compound  symmetry  functional  C33 [GPa]
monoclinic C2Mn2O7  C2/m  ML-r²SCAN+U  166
orthorhombic AgPd4Sc  Cmmm  ML-r2SCAN  209
PbSm2ZrO7  P4122  ML-r2SCAN  245
O2SrZn2  Cmmm  ML-r2SCAN  145
rhombohedral Cr4CuF2GaLa3  R3m  ML-r2SCAN  108
monoclinic AlHfN5Zr5  P21/m  ML-r2SCAN  344
triclinic C9H14NiN3O5  P-1  ML-r²SCAN+rVV10  41
monoclinic Ge8In7  P2/m  ML-r2SCAN  85